A fitted model's guesses for materials that may not exist:

ML-r2SCAN+rVV10 with HSE06 band edges run on cubic ScN(100) with a cubic TbNiSb(110) overlayer (remark: 4f levels left out) finished: barrier height for holes going from TbNiSb to ScN = 0.7 eV
ML-r2SCAN+rVV10 with HSE06 band edges run on tetragonal CuInSe₂(110) with a tetragonal AgGaSe₂(101) overlayer finished: barrier height for holes going from AgGaSe₂ to CuInSe₂ = -0.3 eV
ML-r2SCAN+rVV10 with HSE06 band edges run on Ia-3 Sc2O3(100) on I-4 BAsO4(100) finished: barrier height for holes going from Sc₂O₃ to BAsO₄ = 2.2 eV
ML-r2SCAN+rVV10 with HSE06 band edges run on monoclinic NdCuS₂(001) with an orthorhombic SrBi₂Ta₂O₉(100) overlayer (remark: 4f levels left out) finished: barrier height for holes going from SrBi₂Ta₂O₉ to NdCuS₂ = -2.5 eV